These calculated values have been blurred a little, so none is exact

[approximate r2SCAN meta-GGA] wurtzite GaN, interstitial Co diffusion, charge state +2, unpaired electrons: 3: migration barrier (within the (0 0 1) plane) = 0.67 eV